Estimated by a model fitted to DFT

ML-predicted r2SCAN+rVV10 gives I4/mmm Pt2Si(100) on Pnnm InS(010) (remark: this method failed a lab check: work of separation) a work of separation W<sub>sep</sub> of 1.45 J/m². ML-predicted r2SCAN+rVV10 predicts that hexagonal Ti (10-11) on defect chalcopyrite ZnIn<sub>2</sub>Se<sub>4</sub> (100) (remark: this method failed a lab check: work of separation) has a work of separation W<sub>sep</sub> of 2.36 J/m². ML-predicted r2SCAN+rVV10 gives cubic La (111) on tetragonal InGaP<sub>2</sub> (112) [zincblende (110)] (remark: this method failed a lab check: work of separation) a work of separation W<sub>sep</sub> of 2.26 J/m². ML-predicted r2SCAN+rVV10 gives CsCl-type TiTc (100) on tetragonal InBi (001) a work of separation W<sub>sep</sub> of 2.54 J/m². ML-predicted r2SCAN+rVV10 predicts that Rh(111) on HfSi(111) (FeB structure) (remark: this method has passed no lab check, and failed one on pairs that react) has a work of separation W<sub>sep</sub> of 4.71 J/m². ML-predicted r2SCAN+rVV10 gives hexagonal Dy (10-10) on tetragonal Pt<sub>2</sub>Si (112) a work of separation W<sub>sep</sub> of 3.95 J/m². ML-predicted r2SCAN+rVV10 gives a RuAl (110) coating on TiAl-terminated Ti<sub>3</sub>AlC (001) (remark: this method has passed no lab check, and failed one on pairs that react) a work of separation W<sub>sep</sub> of 3.93 J/m². ML-predicted r2SCAN+rVV10 predicts that cubic Ir (110) on monoclinic Pt<sub>3</sub>Si (11-1) has a work of separation W<sub>sep</sub> of 4.26 J/m². ML-predicted r2SCAN+rVV10 gives tetragonal Ta<sub>2</sub>Se (001) on matlockite-type CaHBr (001) (remark: this method failed a lab check: work of separation) a work of separation W<sub>sep</sub> of 0.25 J/m². ML-predicted r2SCAN+rVV10 gives P63/mmc Re(10-11) on Pnnm Pd2B(101) a work of separation W<sub>sep</sub> of 4.76 J/m². ML-predicted r2SCAN+rVV10 predicts that C2/m TaAs2(10-1) on P-3m1 Sc2C(0001) has a work of separation W<sub>sep</sub> of 2.92 J/m². ML-predicted r2SCAN+rVV10 predicts that monoclinic Sr<sub>2</sub>Ru<sub>3</sub>O<sub>10</sub> (100) on monoclinic MoO<sub>2</sub> (010) has a work of separation W<sub>sep</sub> of 0.57 J/m². ML-predicted r2SCAN+rVV10 gives cubic RuAl (110) on pyrite CuS<sub>2</sub> (110) a work of separation W<sub>sep</sub> of 2.71 J/m². ML-predicted r2SCAN+rVV10 gives rhombohedral NaInS<sub>2</sub> (10-14) on orthorhombic perovskite BaTiO<sub>3</sub> (010) a work of separation W<sub>sep</sub> of 0.67 J/m². ML-predicted r2SCAN+rVV10 gives hexagonal NiAs (10-11) on hexagonal TiB<sub>2</sub> (0001) a work of separation W<sub>sep</sub> of 4.82 J/m². ML-predicted r2SCAN+rVV10 gives hexagonal Tm (10-10) on tetragonal Pt<sub>2</sub>Si (112) a work of separation W<sub>sep</sub> of 4.28 J/m². ML-predicted r2SCAN+rVV10 gives anti-ThCr2Si2-type La<sub>2</sub>BiO<sub>2</sub> (101) on PbFCl-type NdSF (001) (remark: this method failed a lab check: work of separation) a work of separation W<sub>sep</sub> of 1.06 J/m². ML-predicted r2SCAN+rVV10 predicts that Y(0001) on S-ended Ti2SC(0001) (211 MAX structure) (remark: this method has passed no lab check, and failed one on pairs that react) has a work of separation W<sub>sep</sub> of 3.51 J/m². ML-predicted r2SCAN+rVV10 gives hexagonal NbB<sub>2</sub> (0001) on InSe (0001) [P-6m2] (remark: this method failed a lab check: work of separation) a work of separation W<sub>sep</sub> of 2 J/m². ML-predicted r2SCAN+rVV10 predicts that P6/mmm YB2(10-10) on P41212 SiO2(101) (remark: this method failed a lab check: work of separation) has a work of separation W<sub>sep</sub> of 2.88 J/m². ML-predicted r2SCAN+rVV10 predicts that orthorhombic Fe<sub>3</sub>Al<sub>2</sub>Si<sub>4</sub> (001) on body-centered cubic Mo (100) has a work of separation W<sub>sep</sub> of 5.04 J/m². ML-predicted r2SCAN+rVV10 predicts that face-centered cubic Au (111) on rhombohedral GeTe (11-20) (remark: this method failed a lab check: work of separation) has a work of separation W<sub>sep</sub> of 1.08 J/m². ML-predicted r2SCAN+rVV10 predicts that hexagonal Hf (0001) on cubic LaPd<sub>3</sub> (100) has a work of separation W<sub>sep</sub> of 4.49 J/m². ML-predicted r2SCAN+rVV10 gives cubic GaP (111)B on cubic Ge (111) a work of separation W<sub>sep</sub> of 1.82 J/m². ML-predicted r2SCAN+rVV10 predicts that Ca(001) on Ta2B(101) (CuAl2 structure) (remark: this method has passed no lab check, and failed one on pairs that react) has a work of separation W<sub>sep</sub> of 2.36 J/m². ML-predicted r2SCAN+rVV10 predicts that R-3m Bi(0001) on I41/amd WB(001) has a work of separation W<sub>sep</sub> of 1.01 J/m². ML-predicted r2SCAN+rVV10 predicts that cubic HoTl (110) on rhombohedral RbSmO<sub>2</sub> (10-14) (remark: this method failed a lab check: work of separation) has a work of separation W<sub>sep</sub> of 1.1 J/m². ML-predicted r2SCAN+rVV10 predicts that half-Heusler ThNiSn (110) on orthorhombic AlTaO<sub>4</sub> (010) has a work of separation W<sub>sep</sub> of 1.4 J/m². ML-predicted r2SCAN+rVV10 gives a RuAl (110) coating on Ta-terminated Ta<sub>2</sub>N (0001) (remark: this method has passed no lab check, and failed one on pairs that react) a work of separation W<sub>sep</sub> of 5.44 J/m². ML-predicted r2SCAN+rVV10 predicts that orthorhombic YGe (001) on cubic Nb<sub>3</sub>Pt (110) has a work of separation W<sub>sep</sub> of 2.99 J/m². ML-predicted r2SCAN+rVV10 gives Fm-3m Co(111) on Pnma NiSi(011) a work of separation W<sub>sep</sub> of 3.4 J/m². ML-predicted r2SCAN+rVV10 gives cubic BaF<sub>2</sub> (111) on tetragonal RbAlF<sub>4</sub> (001) a work of separation W<sub>sep</sub> of 0.11 J/m².